Values estimated by a neural network for possibly hypothetical materials.

Calculations on tetragonal CsSb2Si14Ta16 [P4/mmm] with ML-DFT-r2SCAN yield a predicted electronic band gap of 0.00 eV. With ML-DFT-r2SCAN, we obtain for Zr$_8$PdGa$_2$ [C2/m] a predicted electronic band gap of 0.00 eV.